Learned estimates of DFT results for known or invented materials (not simulated directly):

With ML-r2SCAN+rVV10, we obtain for silica(001) (P41212) grown on lanthanum hafnate (110) (Fd-3m) (remark: this method failed a lab check) an ideal work of separation of 1.80 J m-2.